{"formula": "amorphous Ti0.6Ga0.4O1.31N0.33 on 4H-SiC", "xc": "ML-r2SCAN with hybrid band edges", "remark": "a learned potential made the glass; this method failed a lab check", "electron barrier [eV]": -0.42}